Rough figures, taken from calculations and perturbed at random.

The approximate r²SCAN value of the donor level (+/0) above E_v for the C-Fe pair (C_{Si}–Fe_{i}) in diamond cubic silicon (Fd-3m) is 0.44 eV.
We report the approximate r2SCAN+rVV10 with HSE06 band edges valence band offset of CsPbCl3 with respect to RbHgF3 for cesium lead chloride (110) deposited on RbHgF3(110) as 1.4 eV.
With the approximate HSE functional, the E_bind (neutral defects, positive if bound) for Al on Ga's site next to Mg on Ga's site in β-Ga2O3 (C2/m) works out to about -0.4 eV.
For Cl migration by the interstitial mechanism in BeO (P63mc, wurtzite, charge +1), the migration energy barrier E_m parallel to the (0 0 1) plane at the approximate r²SCAN level of theory is about 2.17 eV.
Here the E_bind ((Ca_{Zr}-N_{O})²⁺ formed from Ca_{Zr}²⁻ + N_{O}⁴⁺, positive if bound) for the Ca-N pair (CaZr–NO) in monoclinic zirconia (P21/c) is given by approximate PBE0 as about 2.78 eV.
Entry for diffusion of the Mo_{Ru}-V_{Ru} complex in hcp ruthenium (P63/mmc): approximate r²SCAN highest saddle-point energy for solute jumps = 1.55 eV.
If approximate r²SCAN is used for Be migration by the interstitial mechanism in SiC (P63mc, 4H, charge +2), the resulting migration energy barrier E_m parallel to the (0 0 1) plane is 1.9 eV.
The approximate r2SCAN+rVV10 with HSE06 band edges data give the conduction band offset of WSi2N4 with respect to GaSe for the WSi2N4/gallium selenide vdW heterojunction as about 0.2 eV.
